| Crystal | Symmetry | System | Method | Remark | (0/-1) level relative to the valence band maximum [eV] |
|---|---|---|---|---|---|
| Mg1 O4 Se1 | Cmcm | nitrogen substitutional on oxygen | ML-r2SCAN with HSE06 band edges | further charges may be stable | 2.93 |
| ordered Sc₀.₂₅Ga₀.₇₅N | Pmc2₁ | aluminum substitutional on gallium | ML-r2SCAN with HSE06 band edges | further charges may be stable | 3.87 |
| As2 O9 Zn4 | P2₁/c | silicon substitutional on arsenic | ML-HSE06 | further charges may be stable | 0.73 |
| high-BaSi₂O₅ | - | ruthenium substitutional on silicon | ML-r2SCAN with HSE06 band edges | further charges may be stable | 4.20 |
| O6 Rh1 Sr1 Te1 | P312 | aluminum substitutional on strontium | ML-HSE06 | further charges may be stable | 2.00 |
| B2 C2 Mg1 | Cmce | lithium substitutional on magnesium | ML-r2SCAN with HSE06 band edges | further charges may be stable | 0.04 |
| Ga1 In2 Se4 Tl1 | I222 | vacant thallium site | ML-r2SCAN+rVV10 with HSE06 band edges | further charges may be stable | 0.00 |
| MgV2O6 | Pbcn | S on Mg's site | ML-HSE06 | further charges may be stable | 3.17 |
| Ba1 Cl4 Mg1 | Cmc2₁ | cobalt substitutional on magnesium | ML-HSE06 | further charges may be stable | 4.70 |
| Li2MgSiS4 | Pmn21 | S vacancy | ML-DD-RSH-CAM | further charges may be stable | 4.86 |
| Ba1 O3 Te1 | P2₁ | vacant barium site | ML-HSE06 | further charges may be stable | 1.04 |
| SrBiO2Br | Cmcm | N on O's site | ML-HSE06 | further charges may be stable | 1.51 |
| ZnAl2Te4 | I-4 | Be on Al's site | ML-r2SCAN+rVV10 with HSE06 band edges | further charges may be stable | 0.21 |
| C1 Li2 N2 | I4/mmm | nickel substitutional on lithium | ML-DD-RSH-CAM | further charges may be stable | 6.00 |
| Se2 W1 | P6₃/mmc | thulium substitutional on tungsten | ML-DD-RSH-CAM | further charges may be stable; 4f levels left out | 0.33 |
| Li2 S4 Sn1 Zn1 | I4̄ | zinc-on-tin antisite | ML-r2SCAN with HSE06 band edges | further charges may be stable | 1.23 |
| As2 Ba3 O8 | R3̄m | gallium substitutional on arsenic | ML-HSE06 | further charges may be stable | 1.61 |
| Al4 O15 Sr6 Y2 | C2 | magnesium substitutional on yttrium | ML-r2SCAN with HSE06 band edges | further charges may be stable | 1.35 |
| Mo1 Se4 Tl2 | C2 | fluorine substitutional on selenium | ML-DD-RSH-CAM | further charges may be stable | 1.53 |
| Hf1 Nb2 O8 Zn1 | P2 | niobium-on-hafnium antisite | ML-r2SCAN with HSE06 band edges | further charges may be stable | 4.15 |
| ordered Sc₀.₅Al₀.₅N | Pmc2₁ | magnesium substitutional on scandium | ML-HSE06 | further charges may be stable | 0.54 |
| Mg2 O4 Si1 | I4/mmm | lanthanum substitutional on silicon | ML-r2SCAN with HSE06 band edges | further charges may be stable | 1.68 |
| Mg2 S4 Se1 Zn3 | I4̄m2 | cobalt substitutional on magnesium | ML-HSE06 | further charges may be stable | 3.11 |
| B6 Ca1 Hf1 O18 Sr6 | R3̄ | scandium substitutional on hafnium | ML-HSE06 | further charges may be stable | 0.79 |
| N12 O1 P6 Sr4 | I4̄3m | lithium substitutional on strontium | ML-DD-RSH-CAM | further charges may be stable | 1.19 |
| Bi6HfO8(PO4)2 | C2 | Te on Hf's site | ML-r2SCAN with HSE06 band edges | further charges may be stable | 3.14 |
| double perovskite Ba₂ScSbO₆ | - | scandium-on-antimony antisite | ML-r2SCAN with HSE06 band edges | further charges may be stable | 0.81 |
| S1 Zn1 | P3m1 | bromine substitutional on sulfur | ML-r2SCAN with HSE06 band edges | further charges may be stable | 3.40 |
| Cr1 Mg1 O4 | Cmcm | phosphorus substitutional on chromium | ML-DD-RSH-CAM | further charges may be stable | 2.86 |
| In1 Na1 Te2 | I4/mcm | arsenic substitutional on tellurium | ML-HSE06 | further charges may be stable | 0.56 |
| Rh2Ge3Se3 | R-3 | Sb on Se's site | ML-r2SCAN with HSE06 band edges | further charges may be stable | 0.00 |
| Ca1 Sn1 Sr1 | Pnma | vacant strontium site | ML-r2SCAN with HSE06 band edges | further charges may be stable | 0.00 |